Learned estimates of DFT results.

Ca2 La3 Pt2 in C2/m
functional: ML-r2SCAN
elastic shear modulus: 17.9 GPa

Cu1 Ir1 O6 Te1 in C2/c, calculated at 300 K
functional: ML-r2SCAN
k_L (no isotope scattering): 6.0 W/m·K

Bi1 O1 Rb3 in Cm, hydrogen interstitial (H_i)
functional: an ML model of the study of a defect (r2SCAN+rVV10, against HSE06's band edges)
remark: further charges may be stable
energy of formation of the defect with the Fermi energy at the gap centre, in the growth limit that favours it: 0.97 eV

Be1 Mg2 O3 in Cc
functional: ML-r2SCAN
optical dielectric constant calculated with r2SCAN: 2.86

copper containing dissolved magnesium at 400 kelvin
functional: ML-r2SCAN
GB segregation free energy: -0.50 eV

largely disordered TlCd electrode on amorphous Al2O3, with 7 interfacial O atoms per nm²
functional: ML-r2SCAN
remark: a learned potential made the glass
work of separation W_sep without relaxation: 2.65 J/m2

amorphous Ca–Si–B–O–N (25.6 at.% Ca, 17.4 at.% Si, 2.7 at.% B, 34.2 at.% O and 20.1 at.% N)
functional: ML-r2SCAN+rVV10
remark: a learned potential made the glass
energy of formation ΔE_f: -2.48 eV atom⁻¹

Ba4CaSn5O15 in P4/mmm, (001) surface
functional: ML-r2SCAN
surface energy σ: 1.13 J/m2